Rough figures, taken from calculations and perturbed at random

formula, space group, case, functional, remark, result
β-gallium oxide, -, "V_Ga-mediated Al_Ga diffusion, charge state -3", approximate HSE06, "r2SCAN's barrier changed by -0.31 eV from the smaller supercell to the larger, so it may not be converged in the cell's size", migration barrier (along [0 1 0]) 1.74 eV
baddeleyite-type hafnium oxide, -, Mg-vacancy pair (Mg_Hf–V_O), approximate HSE06, -, transition level above valence band (-1/-2) 4.47 eV
diamond cubic Si, Fd-3m, Bi on Si's site next to interstitial N, approximate HSE06, -, transition level above valence band (+1/0) 1.09 eV
HfZrO4, Pc, "La on Zr's site next to W on Hf's site, an ordered alloy", approximate HSE06, -, binding energy (positive if they attract) (La_Zr(0) + W_Hf(+2) → La_Zr–W_Hf(+2)) 0.05 eV
A-type lanthanum oxide, -, vacancy-H pair (V_O–Hᵢ), approximate HSE06, -, binding energy (positive if they attract) (Fermi level at the host's own trapped hole's level) -0.41 eV
m-zirconia, -, C-C pair (C_O–C_O), approximate HSE06, a level of C_O–C_O may be missing, binding energy (positive if they attract) (C_O(+1) + C_O(+3) → C_O–C_O(+4)) 4.31 eV
wurtzite AlN, P63mc, C on N's site next to Hf on Al's site, approximate HSE06, -, transition level below conduction band (+1/0) 5.07 eV
4H-SiC, P63mc, Sc on Si's site next to a vacancy of C, approximate HSE06, -, binding energy (positive if they attract) (Sc_Si(-1) + v_C(+2) → Sc_Si–v_C(+1)) 2.58 eV
rutile germanium dioxide, P4₂/mnm, As-vacancy pair (As_Ge–V_Ge), approximate HSE06, the host may rearrange around As_Ge–v_Ge(0); As_Ge–v_Ge can rearrange into a lower defect, transition level above valence band (0/-2) 1.74 eV
alpha-Al2O3, R-3c, Ca on Al's site next to Ge on Al's site, approximate HSE06, -, binding energy (positive if they attract) (Fermi level at mid-gap) 0.5 eV
alpha-quartz silica, -, N-H pair (N_O–Hᵢ), approximate HSE06, -, binding energy (positive if they attract) (Fermi level at mid-gap) 3.82 eV
hexagonal boron nitride, -, Mg-N pair (Mg_B–N_B), approximate HSE06, -, transition level above valence band (+2/+1) 0.46 eV
InGaZnO4, P2/m, "Ga on Zn's site next to N on O's site, an ordered alloy", approximate HSE06, -, transition level above valence band (+1/0) 1.56 eV
sinoite (disilicon dinitride oxide), -, F-H pair (F_O–Hᵢ), approximate HSE06, the host may rearrange around F_O–H_i(0), transition level above valence band (+2/0) 1.89 eV
zinc blende gallium arsenide, F-43m, N-Si pair (N_As–Si_Ga), approximate HSE06, -, transition level above valence band (+1/-1) 1.4 eV
wurtzite gallium nitride, P6₃mc, Fe-Ge pair (Fe_Ga–Ge_Ga), approximate HSE06, -, binding energy (positive if they attract) (Fe_Ga(0) + Ge_Ga(+1) → Fe_Ga–Ge_Ga(+1)) 0.27 eV